Th3Fe3Ni3P22 in P-1, no. 2 by ML-r2SCAN, quasi-harmonic to first order -> r²SCAN orientation-averaged coefficient of linear thermal expansion at room temperature 8 ppm/°C
Mg16SeS15 in I4 by ML-r2SCAN, quasi-harmonic to first order -> r²SCAN orientation-averaged coefficient of linear thermal expansion at room temperature 15 ppm/°C
KBaVO4 in Pnma, no. 62 by ML-r2SCAN -> direction-averaged coefficient of linear thermal expansion (CLTE) at room temperature 18 ppm/°C
Sc2Se2Te in C2/m by ML-r2SCAN -> direction-averaged coefficient of linear thermal expansion (CLTE) at room temperature 13 ppm/°C
La3Y5Pd4 in R3m, no. 160 by ML-r2SCAN -> direction-averaged coefficient of linear thermal expansion (CLTE) at room temperature 11 ppm/°C
Sc6Ni16Ga7Ge in Fm-3m, no. 225 by ML-r2SCAN, quasi-harmonic to first order -> r²SCAN orientation-averaged coefficient of linear thermal expansion at room temperature 13 ppm/°C
Y2Mo2O7 in I41/a, no. 88 by ML-r2SCAN+U -> direction-averaged coefficient of linear thermal expansion (CLTE) at room temperature 9 ppm/°C
Fe3Rh2 in P4/mmm by ML-r2SCAN, quasi-harmonic to first order -> r²SCAN orientation-averaged coefficient of linear thermal expansion at room temperature 10 ppm/°C